Surrogate-model predictions for real and hypothetical materials (not simulated directly)

the (103) ErRh₃Si₂ surface (Imma, #74) was studied in ML-r²SCAN, where its work function equals 4.44 eV. Within ML-r²SCAN, Ho₂ZnS₄ (Pnma, #62) is found to have a mean electron mass of 0.70 electron masses. 70.1SiO₂·24.7La₂O₃·5.2Sc₂O₃ glass was studied in ML-r²SCAN (remark: a learned potential made the glass), where its predicted gap with tail states equals 4.55 eV. CuPtCoO₄ (Imma, #74) (at 300 K) was studied in ML-r2SCAN+U, where its isotopically pure lattice thermal conductivity equals 15.4 W/(m K). Within ML-HSE06 + spin-orbit coupling, the interface of In₀.₁₈₇₅Al₀.₅Ga₀.₃₁₂₅N with InAlN (In fraction 0.1875), pseudomorphic on GaN(0001) (remark: this method failed a lab check) is found to have a hole barrier from the first layer into the second of 0.16 eV. Re3B on Si(110) was studied in ML-r²SCAN, where its interface energy equals 1.27 J/m². Cu_K in K₃Cu₃Sb₂ (R3̄m, #166) was studied in ML-r2SCAN with HSE06 band edges (remark: further charges may be stable), where its transition level above valence band (0/-1) equals 1.62 eV. MgTcO₃ (Pnma, #62) was studied in ML-r²SCAN, where its shear modulus equals 98 GPa. Ag alloyed with Sr (T = 450 K) was studied in ML-r²SCAN, where its free energy of segregation to grain boundaries equals -0.97 eV. the (100) RbSiO surface (Pnma, #62) (from the bulk band edges) was studied in ML-r²SCAN, where its ionization potential equals 2.37 eV. AlGaBi₂Pb₄S₁₀ (P2₁/m, #11) was studied in ML-r2SCAN+rVV10 (remark: without LO-TO splitting), where its top optical phonon equals 435 cm⁻¹. Within ML-r2SCAN+rVV10, C₁₉H₁₄Te₂ (P1̄, #2) is found to have a hole mass of 4.0 m_e. Within ML-r2SCAN+rVV10, the (131) BaNb₅In₂GeSb₃ surface (Cmmm, #65) is found to have a surface energy of 1.20 J/m². Within ML-r²SCAN, Ni3Ba (P63/mmc) (remark: without LO-TO splitting) is found to have a top optical phonon of 280 cm⁻¹. a Mn₃In/Al₂O₃ gate stack was studied in ML-r²SCAN (remark: a learned potential made the glass; this method failed a lab check), where its effective work function equals 4.23 eV. Ca₂MnHfO₆ (P2₁/c, #14) was studied in ML-r2SCAN+U, where its bulk modulus equals 184 GPa.